1. Hf2ZrO5S (P21/c, monoclinic): ML-r²SCAN+rVV10 estimated bandgap 2.40 eV